Estimated by a model fitted to DFT

{"compound": "fcc Th(100) on top of olivine-type Ca2GeO4(100)", "method": "estimated r2SCAN+rVV10", "remark": "this method failed a lab check: work of separation", "work of separation [J/m2]": 0.98}
{"compound": "orthorhombic CuSbS2(001) on top of orthorhombic GeSe(100)", "method": "estimated r2SCAN+rVV10", "work of separation [J/m2]": 0.38}
{"compound": "hexagonal NbAu2(11-20) on top of β-Mo2N(100)", "method": "estimated r2SCAN+rVV10", "work of separation [J/m2]": 3.66}
{"compound": "Sb(0001) on ZrC(110) (rock salt structure)", "method": "estimated r2SCAN+rVV10", "remark": "this method has passed no lab check, and failed one on pairs that react", "work of separation [J/m2]": 1.81}
{"compound": "orthorhombic PtGe(001) on top of TaN(10-10) [P-62m]", "method": "estimated r2SCAN+rVV10", "work of separation [J/m2]": 2.94}
{"compound": "orthorhombic Sr3GeO(010) on top of ferroelectric orthorhombic ZrO2(100)", "method": "estimated r2SCAN+rVV10", "work of separation [J/m2]": 1.47}
{"compound": "rhombohedral Ti5Al2C3(0001) on top of delafossite PtCoO2(01-12)", "method": "estimated r2SCAN+rVV10", "work of separation [J/m2]": 5.04}
{"compound": "C2/m Pt3Si(11-1) on Pnma SrV2O6(001)", "method": "estimated r2SCAN+rVV10", "remark": "this method failed a lab check: work of separation", "work of separation [J/m2]": 0.97}
{"compound": "kagome CoSn(0001) on top of cubic Ge(111)", "method": "estimated r2SCAN+rVV10", "remark": "this method failed a lab check: work of separation", "work of separation [J/m2]": 2.59}
{"compound": "Fm-3m Ir(110) on Pm-3m SrTiO3(100)", "method": "estimated r2SCAN+rVV10", "remark": "this method failed a lab check: work of separation", "work of separation [J/m2]": 1.98}
{"compound": "hexagonal NbSe2(0001) on top of cubic TaIr3(111)", "method": "estimated r2SCAN+rVV10", "work of separation [J/m2]": 1.88}
{"compound": "GaSe(0001) [P63/mmc] on top of rhombohedral CsICl2(01-12)", "method": "estimated r2SCAN+rVV10", "work of separation [J/m2]": 0.16}
{"compound": "orthorhombic ZrTe5(010) on top of cubic GaAs(111)A", "method": "estimated r2SCAN+rVV10", "remark": "this method failed a lab check: work of separation", "work of separation [J/m2]": 0.5}
{"compound": "tetragonal Hf2Si(101) on top of bcc Ta(100)", "method": "estimated r2SCAN+rVV10", "work of separation [J/m2]": 4.22}
{"compound": "rhombohedral KYS2(10-14) on top of orthorhombic KNbO3(010)", "method": "estimated r2SCAN+rVV10", "work of separation [J/m2]": 0.84}
{"compound": "cubic LaB6(111) on top of tetragonal AlInAs2(100) [zincblende (110)]", "method": "estimated r2SCAN+rVV10", "remark": "this method failed a lab check: work of separation", "work of separation [J/m2]": 0.77}